Output of a DFT surrogate for materials that may not exist (not first-principles results).

[ML-DFT-r2SCAN] In8 Rh1 Y2 in P4/mmm, tetragonal: electron-phonon resistivity at 300 K = 17.3 μΩ-cm
[ML-PBEsol + SOC] Mn2FeZn in P4/mmm: electron-phonon resistivity at 300 K = 34.3 μΩ-cm
[ML-DFT-r2SCAN] Ba6 Ni2 Y1 Zn5 in C2, monoclinic: electron-phonon resistivity at 300 K = 124 μΩ-cm
[ML-DFT-r2SCAN] Ca1 Ir3 Ti2 in P6/mmm, hexagonal: electron-phonon resistivity at 300 K = 26.3 μΩ-cm
[ML-DFT-r2SCAN] Pt1 Tl4 in Ccce, orthorhombic: electron-phonon resistivity at 300 K = 46.1 μΩ-cm
[ML-DFT-r2SCAN] Mo1 Pd2 Te2 in Ibam, orthorhombic: electron-phonon resistivity at 300 K = 73 μΩ-cm
[ML-DFT-r2SCAN] Ir2 Rh3 Sn1 in P4/nmm, tetragonal: electron-phonon resistivity at 300 K = 21.6 μΩ-cm
[ML-DFT-r2SCAN] MgZrNb6S12 in P6322: electron-phonon resistivity at 300 K = 74 μΩ-cm
[ML-PBEsol + SOC] Nb1 W3 in Pm-3n, cubic: electron-phonon resistivity at 300 K = 12.4 μΩ-cm
[ML-DFT-r2SCAN] Os1 Si4 Ti3 in R-3m, rhombohedral: electron-phonon resistivity at 300 K = 54 μΩ-cm
[ML-DFT-r2SCAN] Cu1 Sn4 Zr1 in I4/mmm, tetragonal: electron-phonon resistivity at 300 K = 24.8 μΩ-cm
[ML-DFT-r2SCAN] CaAs2Al2 in I4/mmm: electron-phonon resistivity at 300 K = 40.1 μΩ-cm
[ML-DFT-r2SCAN] C8 Rh4 Sc3 Zr1 in Cm, monoclinic: electron-phonon resistivity at 300 K = 76 μΩ-cm
[ML-DFT-r2SCAN] Ir1 Ni3 Y4 in Pmm2, orthorhombic: electron-phonon resistivity at 300 K = 31.8 μΩ-cm
[ML-DFT-r2SCAN] In1 Rh3 in Pm-3m, cubic: electron-phonon resistivity at 300 K = 20.8 μΩ-cm
[ML-PBEsol + SOC] Au2 Pd1 in Pm-3n, cubic: electron-phonon resistivity at 300 K = 4.7 μΩ-cm
[ML-DFT-r2SCAN] Al2 Cu2 La1 in P3m1, trigonal: electron-phonon resistivity at 300 K = 25.8 μΩ-cm
[ML-DFT-r2SCAN] Co2 Ga9 Ge3 Mn2 in Cmmm, orthorhombic: electron-phonon resistivity at 300 K = 68 μΩ-cm
[ML-DFT-r2SCAN] Pt3Ge in Pnma: electron-phonon resistivity at 300 K = 43.9 μΩ-cm
[ML-DFT-r2SCAN] Gd6Co2Ga in Immm: electron-phonon resistivity at 300 K = 155 μΩ-cm
[ML-DFT-r2SCAN] Be3 Ir4 in I4/mmm, tetragonal: electron-phonon resistivity at 300 K = 15.3 μΩ-cm
[ML-DFT-r2SCAN] N5 Nb1 Ta3 in P2_1/m, monoclinic: electron-phonon resistivity at 300 K = 98 μΩ-cm
[ML-DFT-r2SCAN] Mo3 Si1 Sn2 Ti3 in P-62m, hexagonal: electron-phonon resistivity at 300 K = 146 μΩ-cm
[ML-DFT-r2SCAN] B16 Ba1 Rb7 in Fd-3m, cubic: electron-phonon resistivity at 300 K = 65 μΩ-cm